Rough figures, taken from calculations and perturbed at random.

For Ge on (111) Si with Sb substitution for either Ge or Si at the interface (1.95×10¹⁴ cm⁻²), approximate r²SCAN gives the site energy w.r.t. the main interface site (substitutional, bulk-like Si) as about -0.05 eV.
System: an orthorhombic AlGaN$_{2}$(010) [wurtzite (10-10)]/cubic PbSe(100) stack; functional: approximate r2SCAN+rVV10 with HSE06 band edges; CBM of AlGaN$_{2}$ relative to PbSe: 2.01 eV.
The short answer is that the approximate r²SCAN energy of vacancy formation for migration of the $\mathrm{Zn_{Ta}}$–$\mathrm{Va_{Ta}}$ pair in bcc Ta is 3.1 eV.
Applied to diffusion of interstitial Ag in zircon-type HfSiO$_{4}$ (q = 0, unpaired electrons: 1), approximate HSE06 gives the energy barrier for migration along [0 0 1] as 0.04 eV.
The value we adopt for the approximate r²SCAN solute segregation energy ΔE$_{seg}$ referenced to a bulk-like site in Si of the Si$_{0.5}$Ge$_{0.5}$/Si(111) heterojunction with Se on an interfacial Ge or Si site (1.95×10¹⁴ cm⁻²) (remark: the alloy is an ordered stand-in) is about 0.03 eV.
Going by approximate r²SCAN, the energy of the Si-site substitutional defect in the first atomic layer on the Si$_{0.75}$Ge$_{0.25}$ side, relative to the primary interface site for the Si$_{0.75}$Ge$_{0.25}$/Si(001) heterojunction with Bi on an interfacial Ge or Si site (1.69×10¹⁴ cm⁻²) (remark: the alloy is an ordered stand-in) should be 0.10 eV.
If approximate HSE06 is used for a vacant P site in zinc-blende InP, the resulting metastable (+3/+2) level relative to the valence band maximum is about 0.4 eV.
